ML-r²SCAN+rVV10 gives the (100) facet of KMgCdInS4 [I-4] a surface energy of 0.6 J/m².
ML-r²SCAN with HSE06 band edges gives an O_Sb center in Pa3Ir3Sb4 [I-43d] (at the defect's most favorable μ limit) (remark: further charges may be stable) a formation energy with Fermi level in mid gap of 3.6 eV.
ML-HSE06 gives a Fe_Al center in dialuminum triselenide (Al2Se3) [Pnma] (remark: further charges may be stable) a transition level above valence band (0/-1) of 1.1 eV.
ML-r2SCAN predicts that the interface between Ti5Sn3 and GaN(000-1) has an interface energy of -0.1 J/m².
ML-r2SCAN gives Ti6Pd5Cu [Immm] a predicted band gap of 0.0 eV.
ML-RPBE gives the (100) facet of TmPd15In4 [P4/mmm] an adsorption energy of OH by RPBE of 0.0 eV.
ML-HSE06+SOC predicts that In0.125Al0.75Ga0.125N/InGaN (In content 12.5%), (10−10) orientation, at the in-plane lattice constant of Al0.47Ga0.53N (remark: this method failed a lab check) has an electron barrier from the first layer into the second of -0.7 eV.
ML-r²SCAN+rVV10 with HSE06 band edges predicts that a NaScO2(10-14)/CuBS2(103) junction has a valence offset (film less substrate) of -1.2 eV.